Machine-learning estimates, not calculations

| Compound | Theory | Remark | W$_{sep}$ [J/m²] |
|---|---|---|---|
| C2/m Ni3Sn4(100) on P-3m1 Er2O2Se(0001) | estimated r2SCAN+rVV10 | this method failed a lab check: work of separation | 1.22 |